Properties predicted by machine learning for known or invented materials (not simulated directly).

F-43m ZnSe(110) on P6/mmm MgB2(10-11), fit 3; ML-r2SCAN+rVV10 (remark: this method failed a lab check); ideal work of separation: 1.03 J m⁻²